Values estimated by a neural network.

| Crystal | Symmetry | System | Theory | Remark | Result |
|---|---|---|---|---|---|
| largely disordered Ni3Ir/amorphous ZrO2 | - | - | ML-DFT-r2SCAN | a learned potential made the glass; this method failed a lab check | Φ_m,eff 4.57 eV |
| O7PSc3 | R3m | - | ML-DFT-HSE06 | - | estimated electronic band gap 6.42 eV |
| BaIn2P2 | R-3m | (01-18) face, from the bulk band edges | ML-r2SCAN+rVV10 | - | ionisation energy 3.16 eV |
| Ga2GeP4Zn | I-42m | - | ML-DFT-HSE06 | - | estimated electronic band gap 2.00 eV |
| CdKSb | P4/nmm | hydrogen at an interstitial site | ML-r2SCAN+rVV10 with HSE06 band edges | further charges may be stable | E(+/0) - E_VBM 0.30 eV |
| Co4Nd3Ti3 | P-3m1 | - | ML-DFT-r2SCAN | - | ρ(300 K) 87 μΩ cm |
| Ca3Pr2Si4O14 | P321 | - | ML-DFT-r2SCAN | - | compression modulus 106 GPa |
| CaPdIn2 | Cmcm | (100) surface | ML-DFT-r2SCAN | - | surface formation energy 1.02 J/m² |
| RuSi4SrW | I41/amd | - | ML-PBEsol + SOC | - | ρ(300 K) 59 μΩ cm |
| F-43m ZnS(110) on P4/mbm Nb3B2(100), fit 3 | - | - | ML-r2SCAN+rVV10 | this method failed a lab check | separation work 2.52 J/m² |
| TaB/GaSb(001) metal-semiconductor junction | - | - | ML-DFT-r2SCAN | - | areal energy density of the interface 1.98 J/m² |
| ordered Cs1.5K1.5MgH5 | P-1 | - | ML-DFT-r2SCAN | - | average electron effective mass 0.69 m_e |
| UNi2B2C | I4/mmm | (101) surface | ML-DFT-r2SCAN | - | surface formation energy 2.34 J/m² |
| FMnNbO3 | C2/m | (100) face, from the bulk band edges | ML-DFT-r2SCAN | - | ionisation energy 5.95 eV |
| AsNi5Zn2 | Cmmm | - | ML-DFT-r2SCAN | - | estimated electronic band gap 0.00 eV |
| BiPd | Cmcm | - | ML-r2SCAN+rVV10 | - | ΔE_f -0.27 eV/atom |
| CuIn3P2Te2 | P-4m2 | C on P's site | ML-r2SCAN+rVV10 with HSE06 band edges | further charges may be stable | E(0/−) - E_VBM 0.01 eV |
| InGa3As4 | Cm | In vacancy | ML-DFT-HSE06 | further charges may be stable | E(+/0) - E_VBM 0.42 eV |
| GeLuNa | Pnma | germanium interstitial | ML-r2SCAN with HSE06 band edges | further charges may be stable | E(0/−) - E_VBM 0.51 eV |
| AuBaFSe | P-1 | - | ML-DFT-HSE06 | - | estimated electronic band gap 2.37 eV |
| glassy Ta0.57Nb0.35Pb0.08O2.38 | - | - | ML-r2SCAN with HSE06's shift | a learned potential made the glass; this method failed a lab check | estimated optical band gap (Tauc) 4.29 eV |
| Ni2P2Sr | I4/mmm | - | ML-DFT-r2SCAN | - | ρ(300 K) 28.7 μΩ cm |
| PbTe(100) on a Zr3Ge(100) substrate | - | - | ML-r2SCAN+rVV10 | this method failed a lab check | separation work 2.16 J/m² |
| C21H17AsO | P21 | neutral O vacancy, O-rich | ML-DFT-r2SCAN | - | ΔE_f 3.24 eV |
| C6H3Ag2ClO4S | P21/c | - | ML-r2SCAN+rVV10 | - | ΔE_f -0.36 eV/atom |
| Mg(10-11)/NaI(100) | - | - | ML-r2SCAN+rVV10 with HSE06 band edges | this method failed a lab check | n-SBH 1.51 eV |
| 1T-TaSe2–monolayer WSe2 interface | - | - | ML-r2SCAN+rVV10 | - | unrelaxed work of separation W_sep 0.30 J/m² |
| BeCd2Hg9Se12 | P1 | Se on Be's site | ML-DFT-HSE06 | further charges may be stable | E(+/0) - E_VBM 0.33 eV |
| glassy Zr0.53Hf0.34Si0.13OxNy (N/(N+O) = 0.28) | - | - | ML-r2SCAN+rVV10 | a learned potential made the glass | dens. 6.72 g cm⁻³ |
| FeMo2O4 | Ima2 | (011) surface | ML-RPBE | - | O adsorption energy (RPBE) -0.95 eV |
| interface of InAsP (P fraction 0.875) with In0.5Ga0.5P0.3125Sb0.6875 on In0.9125Al0.0875As(001) | - | - | ML-HSE06 + SOC | this method failed a lab check | valence band offset (first layer relative to the second layer) -0.72 eV |
| glassy Se11Ta71Te18 | - | - | ML-r2SCAN+rVV10 | a learned potential made the glass | formation energy -0.12 eV/atom |